Estimated by a model fitted to DFT

calcite-structured MgCO3(10−14)/NiAl(110) interface / ML-predicted r2SCAN+rVV10 (remark: this method failed a lab check: a work of adhesion's change between two substrates) / W_sep: 0.5 J m-2
IrSi(011) (Pnma)/ScS(100) (Fm-3m) / ML-predicted r2SCAN+rVV10 / W_sep: 2.1 J m-2
CaF2(111) (Fm-3m)/Sr2NI(0001) (R-3m) / ML-predicted r2SCAN+rVV10 / W_sep: 0.2 J m-2
P63/mmc Ti3Al(0001) on Pnma SrY2O4(100) / ML-predicted r2SCAN+rVV10 (remark: this method failed a lab check: work of separation) / W_sep: 1.2 J m-2
Bi(0001) (R-3m)/Ag2BaS2(0001) (P-3m1) / ML-predicted r2SCAN+rVV10 (remark: this method failed a lab check: work of separation) / W_sep: 0.6 J m-2
I4/mcm V5Si3(110) on P3121 GaPO4(10-12) / ML-predicted r2SCAN+rVV10 (remark: this method failed a lab check: work of separation) / W_sep: 2.7 J m-2
Bi2Te3(0001) (R-3m)/BaCu2O2(100) (I4_1/amd) / ML-predicted r2SCAN+rVV10 / W_sep: 0.5 J m-2
Hf(0001) (P6_3/mmc)/Co2MnSn(111) (Fm-3m) / ML-predicted r2SCAN+rVV10 / W_sep: 4.8 J m-2
Mg2GeO4(110) (Fd-3m)/XeF4(10-2) (P2_1/c) / ML-predicted r2SCAN+rVV10 / W_sep: 1.8 J m-2
Er(0001) (P6_3/mmc)/LaCuOSe(101) (P4/nmm) / ML-predicted r2SCAN+rVV10 (remark: this method failed a lab check: work of separation) / W_sep: 2.2 J m-2
TiGa3(001) (I4/mmm)/Co(100) (Fm-3m) / ML-predicted r2SCAN+rVV10 / W_sep: 4 J m-2
Cu2SnTe3(101) (Imm2)/Sc2O2S(0001) (P6_3/mmc) / ML-predicted r2SCAN+rVV10 (remark: this method failed a lab check: work of separation) / W_sep: 0.3 J m-2